O migration by the vacancy mechanism in ZnFe2O4 in Fd-3m (charge: -2, path: the easiest) was studied in ML-HSE06 on a learned potential's paths, where its diffusion energy barrier equals 1.1 eV. Within ML-r2SCAN on a learned potential's paths, migration of the fluorine interstitial in Cu2(PS4)F in C2/c (ion charge: -1, path: the easiest) is found to have a diffusion energy barrier of 0.4 eV. Within ML-r2SCAN on a learned potential's paths, Vac_Cd migration in CdSi7P2 in I-4m2 (ion charge: 2, path: the easiest) is found to have a diffusion energy barrier of 0.8 eV. Within ML-r2SCAN on a learned potential's paths, Vac_Hf migration in Hf6Si5 in Ibam (path: the easiest) is found to have a diffusion energy barrier of 2.5 eV. Within ML-HSE06 on a learned potential's paths, Vac_Sr migration in Sr4Al6O13 in I-43m (ion charge: 2, path: the easiest) is found to have a diffusion energy barrier of 1.8 eV. Vac_O migration in SmYSiO5 in Fmm2 (ion charge: -2, path: the easiest) was studied in ML-HSE06 on a learned potential's paths, where its diffusion energy barrier equals 0.6 eV. Vac_Ni migration in Nb7Ni6 μ phase (path: the easiest) was studied in ML-r2SCAN on a learned potential's paths, where its diffusion energy barrier equals 1.5 eV. Migration of the titanium interstitial in ZnTiN2 in P4/nmm (ion charge: 2, path: the easiest) was studied in ML-HSE06 on a learned potential's paths, where its diffusion energy barrier equals 1.3 eV.